These calculated values have been blurred a little, so none is exact

Within approximate HSE06, the Sn_Si-N_i pair in diamond cubic Si in Fd-3m is found to have a stabilization energy of the pair in Sn_Si(0) + N_i(-1) → Sn_Si–N_i(-1) of 0.66 eV.
Within approximate HSE06, the V_O-H_i complex in Hf0.5Zr0.5O2 in hafnia's polar orthorhombic form, with Hf and Zr in alternate (001) planes (remark: the atom fills the vacancy) is found to have a transition level for +3/+1 relative to the VBM of 1.85 eV.
F on N's site next to interstitial H in wurtzite GaN was studied in approximate HSE06, where its complex binding energy with E_F at the conduction band's bottom equals 1.6 eV.
Hf migration by the interstitial mechanism in Sc2O3 in Ia-3 (bixbyite, charge +4) was studied in approximate HSE06 (remark: In r2SCAN another form that isn't compact lies up to 0.1 eV below the one that the barrier counts from), where its migration barrier (in all three dimensions) equals 2.91 eV.
The O-on-Se substitution directly beside P on the Se sublattice in 2H-WSe2 was studied in approximate HSE06, where its binding energy (positive if they attract) (O_Se(0) + P_Se(0) → O_Se–P_Se(0)) equals -0.43 eV.
Within approximate HSE06, the Na_Cd substitutional defect as a nearest neighbour of the Cd monovacancy in zinc-blende CdTe is found to have a binding energy (attraction positive) for Na_Cd(-1) + v_Cd(0) → Na_Cd–v_Cd(-1) of 0.53 eV.
Within approximate HSE06, the Hf-on-Al substitution in the first coordination shell of an extra H atom between lattice sites in wurtzite AlN in P63mc is found to have a complex binding energy for total charge -1 of 0.41 eV.
Si migration by the interstitial mechanism in SnO in P4/nmm (tetragonal, charge +2) was studied in approximate HSE06 (remark: r2SCAN's barrier changed by +0.76 eV from the smaller supercell to the larger, so it may not be converged in the cell's size; The r2SCAN search in 216 sites also met a path whose top is at only about 1.3 eV), where its migration barrier (within the (0 0 1) plane) equals 1.74 eV.
Within approximate HSE06, C on the O site beside an Al_Zr substitution in monoclinic ZrO2 is found to have a ε(+1/-3) measured down from the conduction band edge of 1.69 eV.
Interstitial antimony diffusion in GeO2 in P42/mnm (rutile, charge +5) was studied in approximate r2SCAN, where its migration barrier (along [0 1 0]) equals 2.16 eV.
Within approximate r2SCAN, mobile interstitial Pd, q = +2 in HfO2 (monoclinic) is found to have a migration barrier (within the (1 0 0) plane) of 3.51 eV.
A complex of an interstitial F atom and N at a site normally held by O at nearest-neighbour separation in crystalline InGaZnO4, with Ga and Zn ordered in rows was studied in approximate HSE06 (remark: N_O–F_i(0) can rearrange into a lower defect; the host may rearrange around N_O–F_i(0); N_O–F_i can rearrange into a lower defect; F_i can rearrange into a lower defect), where its association energy for N_O(0) + F_i(0) → N_O–F_i(0) equals 1.18 eV.